Estimated by a model fitted to DFT

| Formula | Symmetry | Case | Method | Binding energy (positive if they attract) (between neutral defects) [eV] |
|---|---|---|---|---|
| monoclinic HfO2 | P21/c, no. 14 | W_Hf–C_O complex | ML-estimated HSE | 3.41 |